Learned estimates of DFT results for possibly hypothetical materials (not simulated directly)

Crystal; Functional; Valence offset (film less substrate) [eV]
Fm-3m NaCl(100)/P-6m2 BSe(0001) interface; ML-r2SCAN+rVV10 with HSE06 band edges; -2.15